Surrogate-model predictions

{"formula": "alpha-aluminium oxide", "sg": "#167", "case": "Li_i–Hf_Al center", "xc": "surrogate hybrid DFT (HSE06)", "remark": "shallow levels aren't counted", "(-/0) thermodynamic transition level above the valence band edge [eV]": 7.3}
{"formula": "wurtzite AlN", "sg": "P63mc", "case": "Mn on Al's site next to Mo on Al's site", "xc": "ML-estimated hybrid DFT (HSE06)", "remark": "shallow levels aren't counted", "(-/0) thermodynamic transition level above the valence band edge [eV]": 3.77}
{"formula": "monoclinic hafnium dioxide", "case": "Cu_i–K_Hf center", "xc": "ML-predicted hybrid DFT (HSE06)", "remark": "shallow levels aren't counted", "(4-/2-) thermodynamic transition level above the valence band edge [eV]": 5.38}
{"formula": "β-gallia", "sg": "#12", "case": "Na_i–Be_i center", "xc": "ML-estimated hybrid DFT (HSE06)", "remark": "shallow levels aren't counted", "(+/3+) thermodynamic transition level above the valence band edge [eV]": 3.67}
{"formula": "HfZrO4", "sg": "Pc", "case": "S on O's site next to Ta on Hf's site, an ordered alloy", "xc": "ML-estimated hybrid DFT (HSE06)", "remark": "shallow levels aren't counted", "(5+/7+) thermodynamic transition level above the valence band edge [eV]": 0.93}
{"formula": "germanium (Ge)", "case": "Ni_i–C_i center", "xc": "ML-estimated hybrid DFT (HSE06)", "remark": "shallow levels aren't counted", "(-/0) thermodynamic transition level above the valence band edge [eV]": 0.65}
{"formula": "zinc-blende GaP", "sg": "F-43m", "case": "Be on Ga's site next to interstitial H", "xc": "ML-predicted hybrid DFT (HSE06)", "remark": "shallow levels aren't counted", "(2-/0) thermodynamic transition level above the valence band edge [eV]": 1.92}
{"formula": "magnesia (MgO)", "case": "V_O–I_O center", "xc": "ML-estimated hybrid DFT (HSE06)", "remark": "shallow levels aren't counted", "(+/2+) thermodynamic transition level above the valence band edge [eV]": 3.33}
{"formula": "bromellite (beryllia)", "case": "Sc_Be–Ca_Be center", "xc": "ML-predicted hybrid DFT (HSE06)", "remark": "shallow levels aren't counted", "(-/+) thermodynamic transition level above the valence band edge [eV]": 7.6}
{"formula": "4H-carborundum", "case": "Sc_C–Sc_C center", "xc": "surrogate hybrid DFT (HSE06)", "remark": "shallow levels aren't counted", "(0/+) thermodynamic transition level above the valence band edge [eV]": 1.41}
{"formula": "monoclinic zirconium oxide", "sg": "#14", "case": "Li_Zr–Cd_Zr center", "xc": "ML-predicted hybrid DFT (HSE06)", "remark": "shallow levels aren't counted", "(-/0) thermodynamic transition level above the valence band edge [eV]": 1.02}
{"formula": "CaF2", "sg": "Fm-3m", "case": "Mg on Ca's site next to interstitial N", "xc": "surrogate hybrid DFT (HSE06)", "remark": "shallow levels aren't counted", "(0/+) thermodynamic transition level above the valence band edge [eV]": 3.77}
{"formula": "tetragonal strontium titanium oxide", "sg": "#140", "case": "Ni_i–Na_Sr center", "xc": "ML-hybrid DFT (HSE06)", "remark": "shallow levels aren't counted", "(0/+) thermodynamic transition level above the valence band edge [eV]": 1.88}
{"formula": "indium gallium zinc oxide (InGaZnO4)", "sg": "#10", "case": "Mg_In–Fe_Ga center, chemically ordered alloy", "xc": "ML-hybrid DFT (HSE06)", "remark": "shallow levels aren't counted", "(-/0) thermodynamic transition level above the valence band edge [eV]": 0.77}
{"formula": "elemental silicon (Si)", "case": "O_i–Cl_Si center", "xc": "ML-hybrid DFT (HSE06)", "remark": "shallow levels aren't counted", "(2+/3+) thermodynamic transition level above the valence band edge [eV]": 0.17}
{"formula": "cubic zinc(II) sulfide", "case": "Ga_Zn–Cd_Zn center", "xc": "surrogate hybrid DFT (HSE06)", "remark": "shallow levels aren't counted", "(-/+) thermodynamic transition level above the valence band edge [eV]": 3.11}
{"formula": "hafnium orthosilicate (HfSiO4)", "sg": "#141", "case": "Ti_Hf–Be_Hf center", "xc": "ML-predicted hybrid DFT (HSE06)", "remark": "shallow levels aren't counted", "(-/0) thermodynamic transition level above the valence band edge [eV]": 1.25}
{"formula": "bixbyite indium sesquioxide", "sg": "#206", "case": "F_i–As_In center", "xc": "ML-estimated hybrid DFT (HSE06)", "remark": "shallow levels aren't counted", "(+/2+) thermodynamic transition level above the valence band edge [eV]": 0.29}
{"formula": "sinoite (disilicon dinitride oxide)", "case": "K_Si–B_Si center", "xc": "ML-hybrid DFT (HSE06)", "remark": "shallow levels aren't counted", "(-/0) thermodynamic transition level above the valence band edge [eV]": 1.8}
{"formula": "hexagonal lanthanum(III) oxide", "sg": "#164", "case": "Ga_O–C_O center", "xc": "ML-predicted hybrid DFT (HSE06)", "remark": "shallow levels aren't counted", "(3+/5+) thermodynamic transition level above the valence band edge [eV]": 2.54}
{"formula": "quartz (silicon dioxide)", "sg": "#154", "case": "P_Si–Ba_Si center", "xc": "estimated hybrid DFT (HSE06)", "remark": "shallow levels aren't counted", "(+/2+) thermodynamic transition level above the valence band edge [eV]": 0.64}
{"formula": "α-stannous oxide", "case": "N_O–N_O center", "xc": "estimated hybrid DFT (HSE06)", "remark": "shallow levels aren't counted", "(-/0) thermodynamic transition level above the valence band edge [eV]": 0.35}